Predictions of a model fitted to DFT.

Crystal  Symmetry  Method  Remark  Log moment slope with log volume
triclinic C16H8Br2N6VO4  P-1  ML-r2SCAN+rVV10  -  0.04
Co2Ni13  P-1  ML-r2SCAN  -  0.59
triclinic Yb2Cr(SO4)2(TeO3)2  P-1  ML-r2SCAN  -  0.07
rhombohedral Li2Ga9Fe3Pt12  R-3m  ML-r2SCAN  -  0.48
monoclinic BaCuMnS3  P21/m  ML-r2SCAN  -  0.33
trigonal BaVTeO6  P-31c  ML-r2SCAN  -  0.18
tetragonal Ba2CoFe2  I4/mmm  ML-r2SCAN  -  0.23
Ti12Al2V10Si3Sb6Rh3  R3  ML-r2SCAN  -  5.42
Y2Mn2Al8Cu29Pd2  Fm-3m  ML-r2SCAN  -  0.40
CrSnN6  P4/mmm  ML-r2SCAN  -  0.71
monoclinic Ag2SrMnO4  P2/m  ML-r2SCAN+U  -  0.33
trigonal Mg5Ru4O15  P-3c1  ML-r2SCAN  -  0.32
orthorhombic Zn8Co3Mn  C222  ML-r2SCAN  -  0.80
tetragonal MnIn2Ni5  I4/mmm  ML-r2SCAN  -  0.66
Li5NiO4  Pmmn  ML-r2SCAN+U  -  0.19
orthorhombic Hf2Ni2Cu  Immm  ML-r2SCAN  -  3.34
tetragonal Ni5CuAl2  I4/mmm  ML-r2SCAN  -  1.60
trigonal La2Sc2Ti5Ni  P3  ML-r2SCAN  -  3.76
rhombohedral SrMn2Al2In3Pt3W2  R3m  ML-r2SCAN  -  0.64
Hf2Ta12Cr4C5N10  P63mc  ML-r2SCAN  -  2.34
rhombohedral Sc2AlFe4Si4  R-3m  ML-r2SCAN  -  1.65
double perovskite Ba2DyReO6  -  ML-r2SCAN  4f moments left out  0.18
triclinic Cr2P4S13  P-1  ML-r2SCAN+rVV10  -  0.12